Rough figures, taken from calculations and perturbed at random

formula  system  functional  result
wurtzite GaN  complex of Zn replacing a Ga atom and a V_N vacancy  approximate HSE06  thermodynamic charge transition level (+2/0) from the valence band 0.81 eV
ferroelectric orthorhombic HfO2  Mg on Hf's site next to interstitial H  approximate HSE06  binding energy (positive if they attract) (Mg_Hf(-2) + H_i(+1) → Mg_Hf–H_i(-1)) 0.76 eV